Estimates for ideal, clean interfaces

HfGeO4 (112) with a Rh (001) overlayer by ML-r2SCAN+rVV10 (remark: this method failed a lab check: a work of adhesion's change between two substrates) => work of separation 2.11 J/m²
ilmenite-type CaSnO3 (0001)/SrF2 (111) interface by ML-r2SCAN+rVV10 => work of separation 0.48 J/m²
P-6m2 WC(10-11) on Pnma PdGe(011) by ML-r2SCAN+rVV10 => work of separation 2.94 J/m²
Pm-3m SrZrO3(110) on P3221 SiO2(01-11) by ML-r2SCAN+rVV10 => work of separation 2.51 J/m²
P63mc ZnO(11-20) on Fd-3m C(110) by ML-r2SCAN+rVV10 => work of separation 1.6 J/m²
YSe (100)/AlInP2 (001) [zincblende (100)] interface by ML-r2SCAN+rVV10 (remark: this method failed a lab check: work of separation) => work of separation 1.12 J/m²
VTc (100)/LiH (100) interface by ML-r2SCAN+rVV10 (remark: this method failed a lab check: work of separation) => work of separation 1.47 J/m²
TiAlN2 (001) [rock salt (100)]/Pb2OClF (010) interface by ML-r2SCAN+rVV10 (remark: this method failed a lab check: work of separation) => work of separation 0.74 J/m²
Nb5Se4 (110)/ScS (100) interface by ML-r2SCAN+rVV10 => work of separation 0.67 J/m²
CaHBr (001)/BaF2 (111) interface by ML-r2SCAN+rVV10 => work of separation 0.25 J/m²
Rh (111)/CuS (0001) interface by ML-r2SCAN+rVV10 => work of separation 2.41 J/m²
SrZnF4 (112)/RbLuS2 (0001) interface by ML-r2SCAN+rVV10 => work of separation 0.37 J/m²
W(110) on Si-ended Mo5Si3(110) (W5Si3 structure) by ML-r2SCAN+rVV10 (remark: this method has passed no lab check, and failed one on pairs that react) => work of separation 4.3 J/m²
Co2FeSi (100)/SiS2 (110) interface by ML-r2SCAN+rVV10 (remark: this method failed a lab check: work of separation) => work of separation 0.72 J/m²
ZrRh3 (100)/Cu3Au (111) interface by ML-r2SCAN+rVV10 => work of separation 3.55 J/m²
PtGe2 (110)/Ti3AlC (100) interface by ML-r2SCAN+rVV10 => work of separation 2.58 J/m²
P63/mmc NiSb(10-10) on P63/mmc TlInS2(0001) by ML-r2SCAN+rVV10 (remark: this method failed a lab check: work of separation) => work of separation 0.48 J/m²
Zr (10-10)/TiH2 (101) interface by ML-r2SCAN+rVV10 => work of separation 2.99 J/m²
NbSi2 (0001) with a Nb (110) overlayer by ML-r2SCAN+rVV10 (remark: this method has passed no lab check, and failed one on pairs that react) => work of separation 4.57 J/m²
Hf2Te (001)/LiBr (100) interface by ML-r2SCAN+rVV10 (remark: this method failed a lab check: work of separation) => work of separation 0.54 J/m²
Nb5N6 (10-10)/BaS (100) interface by ML-r2SCAN+rVV10 (remark: this method failed a lab check: work of separation) => work of separation 1.62 J/m²
BaSnO3 (110)/YSF (10-10) interface by ML-r2SCAN+rVV10 => work of separation 1.38 J/m²
ThN (100)/ZnCr2O4 (100) interface by ML-r2SCAN+rVV10 (remark: this method failed a lab check: work of separation) => work of separation 3.34 J/m²
TiRe (100)/cubic ZrO2 (111) interface by ML-r2SCAN+rVV10 (remark: this method failed a lab check: work of separation) => work of separation 2.19 J/m²